Machine-learning estimates for real and hypothetical materials (not simulated directly):

Within ML-hybrid DFT (HSE06), Na₃ZrTi₂V₃O₁₂ [Cmcm, #63] is found to have an estimated band gap of 2.3 eV.
Within ML-r2SCAN+rVV10, orthorhombic SrZrO₃(010) grown on tetragonal CuGaSe₂(101), fit 2 (remark: this method failed a lab check) is found to have a work of separation of 0.8 J/m².
Within ML-DFT-PBEsol, MnFeGe [Pnma, #62] is found to have a resistivity at 300 K of 38 μΩ cm.
Within ML-DD-RSH-CAM, nitrogen incorporated on the sulfur sublattice in Cu₄TiS₄ [P-1, #2] (remark: further charges may be stable) is found to have a transition level above valence band (0/-1) of 0.6 eV.
Within ML-hybrid DFT (HSE06), Li₂Co₂(SO₄)₃ [Pbcn, #60] is found to have an energy of formation of -1.7 eV per atom.
The (100) surface of HfTiZn2In [Amm2] was studied in ML-BEEF-vdW, on RPBE's structures, where its adsorption energy of H by BEEF-vdW equals -0.6 eV.
Within ML-DFT (r2SCAN), the Ta₂₀Ga₃B₄Rh₉ (100) surface [I4₁/amd, #141] is found to have a work function of 4.3 eV.
Within ML-DFT (r2SCAN), a neutral selenium-site vacancy in Cd₂SnSe₄ [Pbam, #55] (selenium-rich environment) is found to have a defect formation energy of 1.3 eV.
Sn on c-BN(001) was studied in ML-r2SCAN with HSE06 band edges (remark: this method failed a lab check), where its electron barrier equals 3.3 eV.
Within ML-r2SCAN+rVV10, amorphous SiGaInOx (Si:Ga:In = 49:36:15) (remark: a learned potential made the glass) is found to have a density of 3.8 g/cm³.
Ti₁₈P₂C₉O₇ [C2/m, #12] was studied in ML-DFT (r2SCAN), where its estimated band gap equals 0.0 eV.
Within ML-r2SCAN+U, tavorite LiFe(PO₄)(OH) (remark: without LO-TO splitting) is found to have a top optical phonon of 3521 cm⁻¹.